Machine-learning estimates, not calculations

Q: What does ML-predicted r²SCAN+rVV10 give for I4/mmm ZrH2(101) on Pnnm InS(100) (remark: this method failed a lab check: work of separation)?
A: The work of separation (WoS) is 0.86 J m⁻².

Q: What does ML-predicted r²SCAN+rVV10 give for cubic Au(111) grown on hexagonal ZrNi₃(101̄1)?
A: The work of separation (WoS) is 3.36 J m⁻².

Task: estimate the ML-predicted r²SCAN+rVV10 result for cubic ZrN(100) grown on orthorhombic AuSn₄(010).
Answer: work of separation (WoS) 1.4 J m⁻²

Task: estimate the ML-predicted r²SCAN+rVV10 result for Pb(001) on a Zr-ended SrZrO₃(010) substrate (remark: this method failed a lab check: a work of adhesion's change between two substrates).
Answer: interfacial cleavage energy 0.61 J m⁻²